Estimates for ideal, clean interfaces

* Pca21 CoAsS(100) on P4/nmm Bi2OS2(001): surrogate r2SCAN+rVV10 ideal work of separation (W_sep) 1 J/m^2